Estimated by a model fitted to DFT

body-centered cubic W(111) on an YZn(110) substrate | ML-estimated r2SCAN+rVV10 | W<sub>sep</sub> 3.39 J/m2
PtGe(101) on a Cu(111) substrate | ML-estimated r2SCAN+rVV10 | W<sub>sep</sub> 2.83 J/m2
Nb<sub>3</sub>Si<sub>2</sub>(100) on a Mo<sub>3</sub>Al<sub>2</sub>C(100) substrate | ML-estimated r2SCAN+rVV10 | W<sub>sep</sub> 5.51 J/m2
Ni<sub>2</sub>In<sub>3</sub>(01-11) on a CaSc<sub>2</sub>O<sub>4</sub>(001) substrate | ML-estimated r2SCAN+rVV10 (remark: this method failed a lab check: work of separation) | W<sub>sep</sub> 1.05 J/m2
Nb<sub>3</sub>Ge(100) on a PrOBr(001) substrate | ML-estimated r2SCAN+rVV10 (remark: this method failed a lab check: work of separation) | W<sub>sep</sub> 0.58 J/m2
NiSb<sub>2</sub>(010) on a NaLuS<sub>2</sub>(10-14) substrate | ML-estimated r2SCAN+rVV10 (remark: this method failed a lab check: work of separation) | W<sub>sep</sub> 0.43 J/m2
P4/mmm K2PdCl4(001) on Cmmm CdUO4(010) | ML-estimated r2SCAN+rVV10 | W<sub>sep</sub> 0.18 J/m2
V<sub>3</sub>B<sub>2</sub>(100) on a Sr<sub>2</sub>TiO<sub>4</sub>(110) substrate | ML-estimated r2SCAN+rVV10 (remark: this method failed a lab check: work of separation) | W<sub>sep</sub> 2.12 J/m2
R-3m PdCoO2(01-15) on Im-3m K(100) | ML-estimated r2SCAN+rVV10 | W<sub>sep</sub> 1.69 J/m2
Pm-3m HoTl(100) on I4/mcm Cr5B3(001) | ML-estimated r2SCAN+rVV10 | W<sub>sep</sub> 4.26 J/m2
NaI(100) on a hexagonal BN(0001) substrate | ML-estimated r2SCAN+rVV10 | W<sub>sep</sub> 0.24 J/m2
Mo(110)/TaSi<sub>2</sub>(10−11) interface | ML-estimated r2SCAN+rVV10 (remark: this method has passed no lab check, and failed one on pairs that react) | W<sub>sep</sub> 4.29 J/m2